NiPt2Sn6 in P-3m1
functional: ML-DFT (r2SCAN)
plasma energy: 5.5 eV

MgV5Ru6 in Immm
functional: ML-DFT (r2SCAN)
plasma energy: 3.3 eV

Y3Mg8AgIr2Pd3 in C2
functional: ML-DFT (r2SCAN)
plasma energy: 3.4 eV

TiIr2Ag4Ge4 in I4/mmm
functional: ML-DFT (r2SCAN)
ħω_p (r²SCAN): 3.7 eV

LiPd6Te in Fm-3m
functional: ML-DFT (r2SCAN)
plasma energy: 3.4 eV

Ba9Pr3Cu4Si12 in Imm2
functional: ML-DFT (r2SCAN)
plasma energy: 1.6 eV

Ba2PdZn3Al4 in C2/m
functional: ML-DFT (r2SCAN)
plasma energy: 4.0 eV

Zr2Ga4Co3Ni3 in R3
functional: ML-DFT (r2SCAN)
plasma energy: 2.1 eV

Te2Pt4Sn3Ge in I4/mmm
functional: ML-DFT (r2SCAN)
plasma energy: 4.3 eV

Ca3Ni6Pd2Pt in R-3m
functional: ML-DFT (r2SCAN)
plasma energy: 3.1 eV

Zr3Ti3V2Sn6Ir2 in P422
functional: ML-r²SCAN, from the Fermi surface
mean plasma energy ħω_p: 1.6 eV

Li2Hf2CoNi in Fm-3m
functional: ML-DFT (r2SCAN)
plasma energy: 3.7 eV

Mo5HfC5 in C2/m
functional: ML-DFT (r2SCAN)
plasma energy: 3.6 eV

Al2Ir3PdW2 in Pmm2
functional: ML-DFT (r2SCAN)
plasma energy: 4.4 eV

Sr2PdOsBi4 in Amm2
functional: ML-r²SCAN+rVV10
plasma energy: 3.1 eV

MgMn14Tl in Amm2
functional: ML-DFT (r2SCAN)
plasma energy: 2.4 eV

Ti4CrGe3 in P-31m
functional: ML-DFT (r2SCAN)
plasma energy: 2.0 eV

La5Sb4S in R-3m
functional: ML-DFT (r2SCAN)
plasma energy: 2.4 eV

Y6Sb2Si3S in C2/m
functional: ML-DFT (r2SCAN)
plasma energy: 2.5 eV

Y6CuS5 in Cm
functional: ML-r²SCAN+rVV10
plasma energy: 2.7 eV

Ag3Hf2Ga6 in R-3m
functional: ML-DFT (r2SCAN)
plasma energy: 4.2 eV

Co2AgZn3 in P4/mmm
functional: ML-DFT (r2SCAN)
plasma energy: 5.3 eV

Pd13Te2 in C2/m
functional: ML-DFT (r2SCAN)
plasma energy: 3.2 eV

HfTa8Ge2 in C2/m
functional: ML-DFT (r2SCAN)
plasma energy: 2.7 eV